These calculated values have been blurred a little, so none is exact.

Turning to Tiᵢ migration in fluorite-type calcium fluoride (Fm3̄m, +2 charge state, unpaired electrons: 2), the approximate hybrid DFT (HSE06) migration energy (Em) for three-dimensional transport amounts to about 2.97 eV.
Note on the S-B pair (S_C–B_C) in cubic diamond (carbon): binding energy for EF = Ev + Eg/2 (positive means attraction) with approximate hybrid DFT (HSE06) is 2.66 eV.
Question: For the Cl-segregated Σ5(310) boundary in W (interstitial position 1), what is the segregation energy per point defect in approximate DFT (r2SCAN)? Answer: -4.05 eV.
Method: approximate r2SCAN+rVV10 with HSE06 band edges; property: valence band step from MgAl₂Se₄ to FeF₂; structure: MgAl₂Se₄(0001) covered by FeF₂(001); value: 0.65 eV.
Density functional theory with approximate DFT (r2SCAN) puts the energy difference ΔE for As-site substitution in the first In₀.₅Ga₀.₅As atomic layer, measured from the main interface site for N incorporated on the As sublattice at the In₀.₅Al₀.₅As-on-In₀.₅Ga₀.₅As(001) interface (1.44 × 10¹⁴ atoms per square centimeter) at about 0.32 eV.
For the hole injection barrier of O-terminated diamond(001) covered by ScSe (remark: this method failed its lab check), approximate r2SCAN with HSE06 band edges yields about 2.37 eV.
[approximate r2SCAN+rVV10 with HSE06 band edges] The valence band step from Bi₂O₂Se to CuBr for F-43m CuBr(110) on I4/mmm Bi2O2Se(103) is about 0.3 eV.
Estimated segregation energy per point defect for a Σ5(310) grain boundary in Co with C in hole 1 (approximate r2SCAN (VASP, cutoff ev: 450, mesh ang: 32)): -0.8 eV.
In this work, the conduction band step from Ta₃N₅ to AlNbO₄ for Ta₃N₅(023) covered by AlNbO₄(001) at the approximate r2SCAN+rVV10 with HSE06 band edges level is 1.2 eV.
Modelling vacancy-assisted diffusion of substitutional S on O sites in α-quartz silica (P3₂21, neutral) (remark: At the highest saddle the closed shell isn't the lowest electronic state) with approximate DFT (r2SCAN), one finds that the [0 0 1] migration barrier is about 5.3 eV.
